Estimated by a model fitted to DFT

[surrogate HSE06] diamond cubic Si (Fd-3m), vacancy of Si next to interstitial Cu (remark: shallow levels aren't counted): transition level for 0/-1 relative to the VBM = 0.66 eV
[ML-predicted HSE06] monoclinic HfO2, Y on Hf's site next to interstitial Cr (remark: shallow levels aren't counted): location of ε(+2/+1) above the valence band edge = 2.39 eV
[surrogate HSE06] rhombohedral perovskite LaAlO3, F interstitial paired with Y on the La sublattice at nearest-neighbour distance (remark: shallow levels aren't counted): E(0/-1) − E_VBM = 0.96 eV
[ML-HSE06] β-Ga2O3 (C2/m), nearest-neighbour pair of Mo at a site normally held by Ga and K at a site normally held by Ga (remark: shallow levels aren't counted): ε(0/-1) − E_V = 2.76 eV